These calculated values have been blurred a little, so none is exact

Compound	Symmetry	System	Method	Remark	Result
α-Al2O3	R-3c	vacancy left by a missing O atom directly beside substitutional La on the Al site	approximate HSE06	-	transition level above valence band (+1/0) 4.65 eV
monoclinic HfO2	P21/c	substitutional Al on the Hf sublattice paired with S in place of one O atom	approximate HSE06	a level of Al_Hf–S_O may be missing	ε(+3/-1) − E_V 2.15 eV
4H-SiC	-	S on C's site next to interstitial C	approximate HSE06	S_C–C_i(0) has rearranged away from the named sites	binding energy of the pair in charge state 0 2.28 eV
β-Ga2O3	-	Sn on the Ga site beside a Fe_Ga substitution	approximate HSE06	-	transition level above valence band (+1/0) 3.68 eV
cubic GaAs	-	vacancy on the As site next to a H_i interstitial	approximate HSE06	v_As–H_i can rearrange into a lower defect	+2/0 ionization level above the VBM 0.92 eV